Be4Zn6Te5S5 [Pmma] was studied in ML-HSE06, where its predicted band gap equals 2.55 eV.
Tl5Ag4Te4 [P-1] was studied in ML-r2SCAN+rVV10, where its bulk modulus equals 29.6 GPa.
Pt(001) on Li3PO4(110) (lithiophosphate structure) was studied in ML-r2SCAN+rVV10 with HSE06 band edges, where its electron barrier equals 5.22 eV.
Within ML-r²SCAN, Cs2NaAlAs2 [Ibam] is found to have a mean lattice thermal conductivity with one isotope of each element at 300 K by the Boltzmann equation in r2SCAN of 1.61 W/(m K).
Al vacancy in NaAl3CuAgTe6 [P-1] was studied in ML-HSE06 (remark: further charges may be stable), where its transition level above valence band (0/-1) equals 0.42 eV.
amorphous W75Si6Zr19 was studied in ML-r²SCAN (remark: a learned potential made the glass), where its formation energy equals 0.28 eV/atom.
The (001) facet of Ag2Te3O8 [P2_12_12_1] (from the bulk band edges) was studied in ML-r²SCAN, where its ionization potential equals 5.76 eV.
amorphous Co37Mg36Y27 oxynitride with 5% N was studied in ML-r²SCAN (remark: a learned potential made the glass), where its static dielectric constant equals 14.6.
HgH2SBr2 [Cmc21] was studied in ML-HSE06, where its predicted band gap equals 3.23 eV.
Sc3NiO6 [P-1] was studied in ML-r²SCAN, where its static dielectric constant equals 18.8.
Within ML-r²SCAN, Ge2Pd3Pt6Au [Fmm2] is found to have a shear modulus of 45.4 GPa.
Within ML-r²SCAN, the (331) facet of N2TiMg [Fm-3m] is found to have a work function of 3.75 eV.